{"compound": "SnAgAuGeSe4", "space_group": "C2", "method": "ML-r2SCAN+rVV10", "shear modulus [GPa]": 11.1}
{"compound": "Sr2BiCu2AlO7", "space_group": "P-1", "method": "ML-DFT-r2SCAN", "shear modulus [GPa]": 45.4}
{"compound": "P2PdRh2Au", "space_group": "Pnma", "method": "ML-DFT-r2SCAN", "shear modulus [GPa]": 44.9}
{"compound": "BaDyFeO4", "space_group": "Pnma", "method": "ML-r2SCAN+U", "shear modulus [GPa]": 69}